Machine-learning estimates for possibly hypothetical materials:

ML-r²SCAN+rVV10 with HSE06 band edges run on hexagonal Sc2Li7SbC2Se3 in P63, Se-on-C antisite defect (Se(C)), at the chemical potential limit most favorable to the defect (remark: further charges may be stable) finished: midgap formation energy = 2.32 eV
ML-r²SCAN with HSE06 band edges run on rhombohedral BaSiO3 in R-3m, Si-site vacancy (V(Si)), at the chemical potential limit most favorable to the defect (remark: further charges may be stable) finished: midgap formation energy = -0.57 eV
ML-r²SCAN with HSE06 band edges run on monoclinic Na3BP2 in P21/c, P-site vacancy (V(P)), at the chemical potential limit most favorable to the defect (remark: further charges may be stable) finished: midgap formation energy = 2.39 eV
ML-r²SCAN with HSE06 band edges run on tetragonal U6Pd4Cs2S17 in P4/mnc, Gd substitutional on Pd (Gd(Pd)), at the chemical potential limit most favorable to the defect (remark: further charges may be stable) finished: midgap formation energy = 1.56 eV
ML-r²SCAN with HSE06 band edges run on orthorhombic Al2GeO4F2 in Pnma, Au substitutional on Al (Au(Al)), at the chemical potential limit most favorable to the defect (remark: further charges may be stable) finished: midgap formation energy = 3.85 eV
ML-r²SCAN with HSE06 band edges run on triclinic Mo3VSr4N12 in P1, interstitial H (H(i)), at the chemical potential limit most favorable to the defect (remark: further charges may be stable) finished: midgap formation energy = 0.15 eV
ML-r²SCAN with HSE06 band edges run on monoclinic ZnSr2S3 in Cc, Tm substitutional on Sr (Tm(Sr)), at the chemical potential limit most favorable to the defect (remark: further charges may be stable) finished: midgap formation energy = 0.22 eV
an ML model of the study of a defect (r²SCAN, against HSE06's band edges) run on tetragonal CaBaGe2P4 in P41212, In substitutional on Ge (In(Ge)) (remark: further charges may be stable) finished: defect formation energy at mid-gap under the most favorable growth conditions = 0.84 eV
an ML model of the study of a defect (r²SCAN+rVV10, against HSE06's band edges, with one trapped carrier's self-interaction removed) run on monoclinic W2NCl9 in P21/c, interstitial Li (Li(i)) (remark: further charges may be stable) finished: defect formation energy at mid-gap under the most favorable growth conditions = -0.58 eV
ML-r²SCAN with HSE06 band edges run on monoclinic SnHf3O8 in P2, Nb substitutional on Hf (Nb(Hf)), at the chemical potential limit most favorable to the defect (remark: further charges may be stable) finished: midgap formation energy = 0.20 eV
ML-r²SCAN with HSE06 band edges run on orthorhombic BiSrO2Br in Cmcm, Te substitutional on Bi (Te(Bi)), at the chemical potential limit most favorable to the defect (remark: further charges may be stable) finished: midgap formation energy = 0.75 eV
ML-r²SCAN+rVV10 with HSE06 band edges run on orthorhombic In5Al2Ba6As3P8 in Cmce, Al-site vacancy (V(Al)), at the chemical potential limit most favorable to the defect (remark: further charges may be stable) finished: midgap formation energy = 1.75 eV
ML-r²SCAN+rVV10 with HSE06 band edges run on Tb3CuSnS7 in P63, hexagonal, Tb-on-Cu antisite defect, in the growth regime where the defect forms most readily (remark: further charges may be stable) finished: midgap formation energy = 2.20 eV
ML-r²SCAN with HSE06 band edges run on monoclinic ZnCu2SiTe2S2 in C2, Rh substitutional on Zn (Rh(Zn)), at the chemical potential limit most favorable to the defect (remark: further charges may be stable) finished: midgap formation energy = 1.54 eV
ML-r²SCAN with HSE06 band edges run on trigonal Ga3In2N5 in P3m1, Mg substitutional on Ga (Mg(Ga)), at the chemical potential limit most favorable to the defect (remark: further charges may be stable) finished: midgap formation energy = 0.59 eV
ML-r²SCAN+rVV10 with HSE06 band edges run on orthorhombic InBiBa2S5 in Cmc21, Ni substitutional on In (Ni(In)), at the chemical potential limit most favorable to the defect (remark: further charges may be stable) finished: midgap formation energy = 0.33 eV